Calculated results with some random noise added

Task: estimate the approximate HSE06 result for the Sc_Hf-W_Hf complex in monoclinic HfO2.
Answer: association energy for Sc_Hf(-1) + W_Hf(+2) → Sc_Hf–W_Hf(+1) 0.44 eV

Q: What does approximate HSE give for interstitial vanadium diffusion in 4H-SiC (P63mc) (q=+2, unpaired electrons: 3)?
A: The (0 0 1) in-plane migration barrier is 3.5 eV.

Q: What does approximate HSE06 give for C on the O site paired with a O vacancy in charge state -2 in bixbyite Y2O3 (remark: At the highest saddle the closed shell isn't the lowest electronic state)?
A: The activation energy for migration (in all three dimensions) is 2.36 eV.

Q: What does approximate HSE06 give for C on the O site paired with an extra, interstitial Li atom in β-Ga2O3?
A: The binding energy (positive if they attract) (C_O(0) + Li_i(+1) → C_O–Li_i(+1)) is 0.43 eV.

Q: What does approximate HSE06 give for C on Si's site next to interstitial H in alpha-quartz SiO2 (P3221)?
A: The ε(+1/-1) referenced to the valence band edge is 5 eV.

Task: estimate the approximate HSE06 result for a missing Al atom beside Si in place of one Al atom in alpha-Al2O3 (remark: Si_Al–v_Al can rearrange into a lower defect).
Answer: location of ε(-1/-2) above the valence band edge 1.76 eV

Task: estimate the approximate HSE06 result for the B_N substitutional defect paired with substitutional Be on the B site at nearest-neighbour distance in bulk hexagonal BN (remark: B_N–Be_B(+1) may not be converged).
Answer: transition level above valence band (+1/0) 1.96 eV

Task: estimate the approximate r2SCAN result for interstitial Cl carrying total charge +1 in MgO (Fm-3m) (rock-salt).
Answer: migration enthalpy (in all three dimensions) 2.19 eV

Task: estimate the approximate r2SCAN result for Pt_Au–V_Au pair in Au (fcc).
Answer: rate-limiting migration barrier (in all three dimensions) 0.76 eV

Task: estimate the approximate HSE06 result for the C_N-Li_Al pair in wurtzite AlN (remark: C_N–Li_Al(+2) has rearranged away from the named sites; C_N–Li_Al can rearrange into a lower defect).
Answer: ε(+2/-1) referenced to the valence band edge 2.06 eV

Q: What does approximate r2SCAN give for vacancy-mediated Be diffusion in InP (F-43m) (zinc-blende, on In's site, paired with a vacancy of In, charge -4) (remark: The guest and the vacancy have formal charges of one sign, so they may repel, and be kept together only by the definition)?
A: The rate-limiting migration barrier (in all three dimensions) is 1.85 eV.

Q: What does approximate HSE06 give for Ga at a site normally held by Sn in the first coordination shell of Na at a site normally held by Sn in litharge-type SnO?
A: The thermodynamic charge transition level (0/-2) from the valence band is 0 eV.

Task: estimate the approximate r2SCAN result for the +2 state of Ru atom at an interstitial site in LiTaO3 (R3c) (rhombohedral).
Answer: migration enthalpy (in all three dimensions) 3.01 eV

Q: What does approximate HSE06 give for P substituting for Ge and F substituting for O side by side in quartz-type GeO2 (remark: F_O–P_Ge(0) has rearranged away from the named sites; the host may rearrange around P_Ge(-1))?
A: The binding energy (Fermi level at the conduction band's bottom) is 0.46 eV.

Q: What does approximate HSE06 give for the 1NN complex of one S atom in place of a host As atom with one Si atom in place of a host Ga atom in zinc-blende GaAs (F-43m)?
A: The neutral binding energy is 0.22 eV.

Q: What does approximate HSE06 give for a Ta_Hf substitution beside Al substituting for Zr in HfZrO4 (Pc) (an ordered alloy) (remark: some electrons of Al_Zr–Ta_Hf(-3) may be the host's own)?
A: The E(-2/-3) − E_VBM is 5.36 eV.

Task: estimate the approximate HSE06 result for a nearest-neighbor pair of substitutional N on the O sublattice and a N_O substitution in rutile SnO2.
Answer: 0/-1 charge-state transition energy above the VBM 2.48 eV

Q: What does approximate HSE06 give for Zn on the Ga sublattice and a single C atom replacing As side by side in In0.5Ga0.5As, with In and Ga in alternate (001) planes (the real alloy is mostly random)?
A: The binding energy of the neutral pair is -0.52 eV.

Task: estimate the approximate HSE06 result for the C_N-Ga_i pair in α-GaN.
Answer: ε(+2/0) referenced to the valence band edge 2.82 eV

Q: What does approximate HSE06 give for Na_Zn + V_Zn complex [-3] in ZnS (zinc-blende) (remark: The guest and the vacancy have formal charges of one sign, so they may repel, and be kept together only by the definition; In r2SCAN a form with the empty site further from the guest, or the host further rearranged, lies up to 0.3 eV below the lowest compact form; The r2SCAN search in 216 sites also met a path whose top is at only about 0.9 eV)?
A: The migration barrier (in all three dimensions) is 1.72 eV.

Task: estimate the approximate HSE06 result for nitrogen in place of one carbon atom in diamond (C).
Answer: +1/0 level, VBM-referenced 3.43 eV

Q: What does approximate HSE06 give for a complex of lithium substituting for zinc and a F_i interstitial in crystalline InGaZnO4, with Ga and Zn ordered in rows (remark: Li_Zn–F_i(+2) can rearrange into a lower defect; Li_Zn–F_i can rearrange into a lower defect; F_i(+1) can rearrange into a lower defect; F_i can rearrange into a lower defect)?
A: The energy gain upon Li_Zn(+1) + F_i(+1) → Li_Zn–F_i(+2) is 0.25 eV.